ML estimates for known or invented materials (not simulated directly).

Ca$_{2}$SrSi$_{2}$ (P2$_{1}$/m)
functional: ML-r²SCAN
average interband ε₂ between 800 and 2500 nm: 5.5

Tl$_{2}$Cs$_{3}$Sb$_{4}$Te$_{8}$ (P-4m2)
functional: ML-r2SCAN+rVV10
average interband ε₂ between 800 and 2500 nm: 5.4

GaZr$_{5}$ (Cmmm)
functional: ML-r²SCAN
average interband ε₂ between 800 and 2500 nm: 52.8

Mg$_{2}$LaSr (Pnnm)
functional: ML-r²SCAN
average interband ε₂ between 800 and 2500 nm: 34.4

Au$_{6}$IrIn$_{3}$Zr$_{9}$Li (P3m1)
functional: ML-r²SCAN
average interband ε₂ between 800 and 2500 nm: 37.0

Ir$_{8}$CoAl$_{4}$Mg$_{3}$ (P4/mmm)
functional: ML-r²SCAN
average interband ε₂ between 800 and 2500 nm: 27.4

AuSnFe$_{8}$V$_{6}$ (R-3m)
functional: ML-r²SCAN
average interband ε₂ between 800 and 2500 nm: 45.6

ZnHf$_{3}$La$_{2}$ (R-3m)
functional: ML-r²SCAN
average interband ε₂ between 800 and 2500 nm: 53.6

Be$_{3}$CdY$_{3}$ (C2/m)
functional: ML-r²SCAN
average interband ε₂ between 800 and 2500 nm: 38.2

Zn$_{3}$Ti$_{3}$Hf$_{4}$Y$_{2}$ (Cmmm)
functional: ML-r²SCAN
average interband ε₂ between 800 and 2500 nm: 40.1

Ru$_{2}$K$_{2}$Si (C2/c)
functional: ML-r²SCAN
average interband ε₂ between 800 and 2500 nm: 13.6

Mo$_{6}$GaNb (P4/mmm)
functional: ML-r²SCAN
average interband ε₂ between 800 and 2500 nm: 56.9